Estimates, from a fitted model

For each compound: ML-estimated volume per atom [Å³]; ML-estimated Young's modulus [GPa]
K2CrH2OF5 13.34 45.0
Cl8F6N2Pt 20.5 13.3
ZnCuAs [Pnma] 15.83 80
KTaSnO5 14.87 138
CoIrO [Pnma] 11.24 210
CsAgCO3 17.91 27.4
CsTaIO3 23.6 49.1
Ag2Hg2Mo3Se12 24.7 34.5